According to ML-r²SCAN+rVV10, Mg2Zn9CdTe12 (space group P-43m, cubic) has a bulk modulus of 48 GPa.

At the ML-r²SCAN with HSE06's shift level, amorphous Pb49Si31Ge20 oxide (remark: a learned potential made the glass; this method failed a lab check) shows a predicted Tauc gap of 3.8 eV.

At the ML-r2SCAN level, Mo solute in Ti at 600 K shows a free energy of segregation to grain boundaries of -0.4 eV.

At the ML-r²SCAN with HSE06 band edges level, substitutional F on the S site (F_S) in PNS (space group P212121, orthorhombic) (defect formation energy minimized over growth conditions) (remark: further charges may be stable) shows a formation energy with Fermi level in mid gap of 1.6 eV.

At the ML-r2SCAN level, amorphous ZrW (atomic ratio Zr:W = 68:32) (remark: a learned potential made the glass) shows a formation energy of 0.2 eV/atom.

According to an ML model of a dielectric-dependent hybrid+SOC, the InGaO3–SrHfO3 heterointerface, pseudomorphic on LaScO3(001) (remark: this method failed a lab check) has an electron barrier from the first layer into the second of 2.3 eV.

According to ML-HSE06+SOC, the In0.5Al0.5As0.625Sb0.375–GaSb heterointerface, pseudomorphic on GaSb(001) (remark: this method failed a lab check) has an electron barrier from the first layer into the second of 0.2 eV.

According to ML-r²SCAN+rVV10, C7H9AgIN (space group C2/c, monoclinic) has a mean electron mass of 3 m_e.